| Formula | Space group | Case | Functional | Surface energy [J/m²] |
|---|---|---|---|---|
| Na9YMo6O24 | R-3 | (11-20) surface | ML-r2SCAN meta-GGA | 0.40 |
| ScZr3 | Cmcm | (001) surface | ML-r2SCAN meta-GGA | 1.73 |